Properties predicted by machine learning

## lead zirconate/BiLuO3 heterojunction, coherently strained to (001)-oriented Ca0.5Pb0.5HfO3
an ML model of a dielectric-dependent hybrid + SOC results
remark: this method failed a lab check
hole barrier from the first layer into the second: -0.24 eV

## β-Al0.5In0.25Ga1.25O3/β-(Al0.75Ga0.25)2O3 heterojunction, coherently strained to (001)-oriented β-Ga2O3
an ML model of a dielectric-dependent hybrid + SOC results
remark: this method failed a lab check
hole barrier from the first layer into the second: 0.34 eV

## La0.5Bi0.5InO3/silver niobate heterojunction, coherently strained to (001)-oriented LaIn0.5Lu0.5O3
an ML model of a dielectric-dependent hybrid + SOC results
remark: this method failed a lab check
hole barrier from the first layer into the second: -0.23 eV

## Ba0.5Ca0.5TiO3/SrHf0.25Ge0.75O3 heterojunction, coherently strained to (001)-oriented LaInO3
an ML model of a dielectric-dependent hybrid + SOC results
remark: this method failed a lab check
hole barrier from the first layer into the second: 0.17 eV